Learned estimates of DFT results for possibly hypothetical materials:

Calculations on ScMo(AsO4)3 (space group R3c) with ML-r2SCAN meta-GGA yield a total (electronic + ionic) dielectric constant of 10.6.
Calculations on FrCsTlCoF6 (space group Immm) with ML-r²SCAN+U and HSE06 yield a total (electronic + ionic) dielectric constant of 12.4.
With ML-r²SCAN+U and HSE06, we obtain for Bi2NiGaO6 (space group P1) a total (electronic + ionic) dielectric constant of 29.4.
Calculations on Li2CaTe2 (space group P-3m1) with ML-r²SCAN and r²SCAN+rVV10 yield a total (electronic + ionic) dielectric constant of 9.3.
Calculations on TiMn3NbTe3O16 (space group Pm) with ML-r²SCAN+U and HSE06 yield a total (electronic + ionic) dielectric constant of 19.0.
With ML-r²SCAN and r²SCAN+rVV10, we obtain for Cs3Tl2Ni5As5S20 (space group P4_2/mnm) a total (electronic + ionic) dielectric constant of 9.5.
Calculations on Cs3CoO3 (space group P-1) with ML-r²SCAN+U and HSE06 yield a total (electronic + ionic) dielectric constant of 10.3.
With ML-PBE0, we obtain for Rb2ZrO3 (space group Cmcm) a total (electronic + ionic) dielectric constant of 12.4.
Calculations on Si3O4 (space group P42/mbc) with ML-r2SCAN meta-GGA yield a total (electronic + ionic) dielectric constant of 7.2.
With ML-r2SCAN meta-GGA, we obtain for Ta2Fe3Ag4Ge2S14 (space group I-42m) a total (electronic + ionic) dielectric constant of 8.9.
Calculations on ZnSnSiO5 (space group P1) with ML-r²SCAN and HSE06 yield a total (electronic + ionic) dielectric constant of 9.2.
Calculations on LuGaSe3 (space group P6_3cm) with ML-r²SCAN+rVV10 yield a total (electronic + ionic) dielectric constant of 11.4.
With ML-r²SCAN+U, we obtain for Ni6Mo2Sb2O17 (space group P-1) a total (electronic + ionic) dielectric constant of 10.8.
Calculations on Lu3CrO6 (space group Cmc2_1) with ML-r²SCAN+rVV10 yield a total (electronic + ionic) dielectric constant of 14.1.
With ML-r2SCAN meta-GGA, we obtain for Ca3PtSb2 (space group Pnma) a total (electronic + ionic) dielectric constant of 21.0.
With ML-r²SCAN and r²SCAN+rVV10, we obtain for Tl2Se3 (space group C2/c) a total (electronic + ionic) dielectric constant of 44.5.